Estimates for ideal, clean interfaces

compound  theory  remark  ideal work of separation [J/m²]
SrGa2Te4(110) covered by V3Sb(111)  ML-r2SCAN+rVV10  this method failed a lab check: work of separation  2.6